Estimates for ideal, clean interfaces

orthorhombic perovskite-structured CaZrO3 (001) covered by Ir (111); ML-predicted r2SCAN+rVV10 (remark: this method failed a lab check: a work of adhesion's change between two substrates); work of separation W_sep 1.55 J/m²
Os (10-11) deposited on SrSn (001); ML-predicted r2SCAN+rVV10; work of separation W_sep 2.47 J/m²